- melt-quenched amorphous Si0.54K0.31B0.15O1.46: ML-r²SCAN with HSE06's shift (remark: a learned potential made the glass; this method failed a lab check) predicted Tauc band gap 6.30 eV
- melt-quenched amorphous Al0.8Mg0.2O1.4: ML-r²SCAN with HSE06's shift (remark: a learned potential made the glass; this method failed a lab check) predicted Tauc band gap 5.24 eV
- melt-quenched amorphous Ti0.49Si0.31Zr0.1Sr0.1O1.9: ML-r²SCAN with HSE06's shift (remark: a learned potential made the glass; this method failed a lab check) predicted Tauc band gap 4.37 eV
- amorphous Si66Sn34 oxynitride with 22% N: ML-r²SCAN with HSE06's shift (remark: a learned potential made the glass; this method failed a lab check) predicted Tauc band gap 3.70 eV
- melt-quenched amorphous Hf0.9Sc0.1O1.95: ML-r²SCAN with HSE06's shift (remark: a learned potential made the glass; this method failed a lab check) predicted Tauc band gap 5.46 eV
- melt-quenched amorphous Hf0.57Nb0.22Ca0.15Al0.06O1.93: ML-r²SCAN with HSE06's shift (remark: a learned potential made the glass; this method failed a lab check) predicted Tauc band gap 4.52 eV
- melt-quenched amorphous Al0.81Ti0.11La0.08O1.555: ML-r²SCAN with HSE06's shift (remark: a learned potential made the glass; this method failed a lab check) predicted Tauc band gap 4.50 eV
- melt-quenched amorphous S64Sb29Si7: ML-r²SCAN with HSE06's shift (remark: a learned potential made the glass; this method failed a lab check) predicted Tauc band gap 2.01 eV
- melt-quenched amorphous Al0.55Zr0.33Si0.12O1.725: ML-r²SCAN with HSE06's shift (remark: a learned potential made the glass; this method failed a lab check) predicted Tauc band gap 5.53 eV
- melt-quenched amorphous La0.75B0.25O1.5: ML-r²SCAN with HSE06's shift (remark: a learned potential made the glass; this method failed a lab check) predicted Tauc band gap 5.30 eV
- amorphous Hf49Nb46Ta5 oxide: ML-r²SCAN with HSE06's shift (remark: a learned potential made the glass; this method failed a lab check) predicted Tauc band gap 4.31 eV
- melt-quenched amorphous Ge6S37Se57: ML-r²SCAN with HSE06's shift (remark: a learned potential made the glass; this method failed a lab check) predicted Tauc band gap 1.80 eV
- melt-quenched amorphous SiYInOxNy (Si:Y:In = 51:27:22, O:N = 80:20): ML-r²SCAN with HSE06's shift (remark: a learned potential made the glass; this method failed a lab check) predicted Tauc band gap 4.06 eV
- melt-quenched amorphous Hf14S46Te40: ML-r²SCAN with HSE06's shift (remark: a learned potential made the glass; this method failed a lab check) predicted Tauc band gap 0.93 eV
- melt-quenched amorphous P0.72Si0.15Hf0.13O2.36: ML-r²SCAN with HSE06's shift (remark: a learned potential made the glass; this method failed a lab check) predicted Tauc band gap 6.78 eV
- melt-quenched amorphous Si0.67Y0.25B0.08O1.835: ML-r²SCAN with HSE06's shift (remark: a learned potential made the glass; this method failed a lab check) predicted Tauc band gap 6.63 eV